Compound	Symmetry	Theory	Predicted energy gap [eV]
Cr3Pd12Ag	P4/mmm	ML-r2SCAN meta-GGA	0.00